Within ML-HSEsol, K1 S2 Y1 (I4₁/amd, #141) is found to have a high-frequency relative permittivity of 4.39.
Within ML-r²SCAN and PBEsol+U, Ca2LaAgS4 (P2/m) is found to have a high-frequency relative permittivity of 6.32.
Within ML-r2SCAN, Br3 Cs1 Cu2 (Cmcm, #63) is found to have an electronic contribution to the dielectric constant from r2SCAN of 3.74.
Within ML-HSE06, Ge6 Mg3 N2 O12 (P-3, #147) is found to have a high-frequency relative permittivity of 3.18.
Cu1 Ni1 O10 Te4 (P2₁/c, #14) was studied in ML-HSE06, on the structure from r²SCAN+U, where its high-frequency relative permittivity equals 4.25.
Within ML-r2SCAN, In5 La3 O12 (Ia-3d, #230) is found to have an electronic contribution to the dielectric constant from r2SCAN of 4.23.
Within ML-r2SCAN, Na2BaV4O12 (P63mc) is found to have a high-frequency relative permittivity of 3.63.
tantalum orthoborate (Pnna, #52) was studied in ML-HSE06, where its high-frequency relative permittivity equals 4.18.
ordered Ga₀.₂Al₀.₈Sb (Imm2, #44) was studied in ML-HSEsol, where its high-frequency relative permittivity equals 10.6.
Al1 Ga2 In3 Sb6 (Imm2, #44) was studied in ML-r2SCAN, where its electronic contribution to the dielectric constant from r2SCAN equals 14.3.
Na3TlCdSiO5 (P-1) was studied in ML-HSE06, where its high-frequency relative permittivity equals 3.20.
Within ML-HSE06, Cl5 Dy1 Na2 (Pnma, #62) is found to have a high-frequency relative permittivity of 2.89.